ML estimates (not first-principles results):

When Ta4W3Co (Pmmm) is calculated with ML-DFT (r2SCAN), the hyperbolic bandwidth is 0.000 eV.
We ran ML-DFT (r2SCAN) on Ga1 O2 Tc1 (R-3m) and found that its hyperbolic bandwidth is 0.755 eV.
We ran ML-DFT (r2SCAN) on Au2 Ba1 Sb2 (P2_1/m) and found that its hyperbolic bandwidth is 0.000 eV.
When Ba2Sn3Co2 (C2221) is calculated with ML-DFT (r2SCAN), the hyperbolic bandwidth is 0.000 eV.
We ran ML-DFT (r2SCAN) on Zr2Al3Co2Ge3C3 (Immm) and found that its hyperbolic bandwidth is 0.000 eV.
When La2 Rh1 Sc6 (P-62m) is calculated with ML-DFT (r2SCAN), the hyperbolic bandwidth is 0.000 eV.
We ran ML-DFT (r2SCAN) on Al1 La2 Pd6 Si1 (P312) and found that its hyperbolic bandwidth is 0.000 eV.
When Cd4 Pd1 Y2 Zn3 (P-4m2) is calculated with ML-DFT (r2SCAN), the hyperbolic bandwidth is 0.000 eV.
We ran ML-DFT (r2SCAN) on Ba5 Ga5 Sb1 (Pmmm) and found that its hyperbolic bandwidth is 0.000 eV.
When Mn1 O1 Ti3 (Cmcm) is calculated with ML-DFT (r2SCAN), the hyperbolic bandwidth is 0.000 eV.
We ran ML-DFT (r2SCAN) on In8Co6Al (R-3) and found that its hyperbolic bandwidth is 0.000 eV.
We ran ML-DFT (r2SCAN) on Au1 Mn1 Zr2 (P4/mmm) and found that its hyperbolic bandwidth is 0.000 eV.
When As3 Sc8 Se1 Te4 (R-3m) is calculated with ML-DFT (r2SCAN), the hyperbolic bandwidth is 0.403 eV.
We ran ML-DFT (r2SCAN) on In5 La2 Ni7 Pt6 (Ibam) and found that its hyperbolic bandwidth is 0.000 eV.
When Au1 Hg2 Ni1 O4 Zr8 (P3m1) is calculated with ML-DFT (r2SCAN), the hyperbolic bandwidth is 0.000 eV.
When La3NbCo3 (Imm2) is calculated with ML-DFT (r2SCAN), the hyperbolic bandwidth is 0.000 eV.
We ran ML-DFT (r2SCAN) on Ag3 Cu4 Pd2 (C2/m) and found that its hyperbolic bandwidth is 0.000 eV.
We ran ML-r2SCAN+rVV10 on Au2 Bi2 Sr1 (P2_1/m) and found that its hyperbolic bandwidth is 0.000 eV.
When Bi6 Co6 Pd9 Pt2 (R-3m) is calculated with ML-DFT (r2SCAN), the hyperbolic bandwidth is 0.000 eV.
We ran ML-r2SCAN+rVV10 on La1 N1 Y1 (I4/mmm) and found that its hyperbolic bandwidth is 0.000 eV.
We ran ML-DFT (r2SCAN) on Al2 Ni1 Y1 (Cmcm) and found that its hyperbolic bandwidth is 0.000 eV.
When C2 P1 Sc4 Zn1 (P-6m2) is calculated with ML-DFT (r2SCAN), the hyperbolic bandwidth is 0.257 eV.
When Ba2 Ga1 Sr5 (I4/mcm) is calculated with ML-DFT (r2SCAN), the hyperbolic bandwidth is 0.000 eV.
When Pt2ZnGa6 (C2/m) is calculated with ML-DFT (r2SCAN), the hyperbolic bandwidth is 0.000 eV.